Machine-learning estimates (not calculations):

According to ML-r2SCAN, Cu3Al on amorphous ZrO2 (remark: a learned potential made the glass) has an unrelaxed interfacial separation energy per unit area of 1.54 J m-2.